Values estimated by a neural network (not calculations)

tetragonal Zn₂Os₅MnLa₂ (space group P4/mbm, #127) / ML-DFT-r2SCAN / relative change in magnetic moment per unit volumetric strain, (dM/M)/(dV/V): 1.26
Sr3CaFeCo16P11 (space group Pca21) / ML-DFT-r2SCAN / relative change in magnetic moment per unit volumetric strain, (dM/M)/(dV/V): 1.45
monoclinic Pt₃IrCo₁₃Sc₁₂ (space group C2/c, #15) / ML-DFT-r2SCAN / relative change in magnetic moment per unit volumetric strain, (dM/M)/(dV/V): 1.47
Y2Co2C3 (space group P-4m2) / ML-DFT-r2SCAN / relative change in magnetic moment per unit volumetric strain, (dM/M)/(dV/V): 3.82
rhombohedral WMn₃O₆ (space group R3, #146) / ML-r2SCAN+U / relative change in magnetic moment per unit volumetric strain, (dM/M)/(dV/V): 0.12
tetragonal CoBaGe (space group P4/nmm, #129) / ML-r2SCAN+rVV10 / relative change in magnetic moment per unit volumetric strain, (dM/M)/(dV/V): 0.24
tetragonal Au₃Mn₂Si (space group P4/nmm, #129) / ML-DFT-r2SCAN / relative change in magnetic moment per unit volumetric strain, (dM/M)/(dV/V): 0.35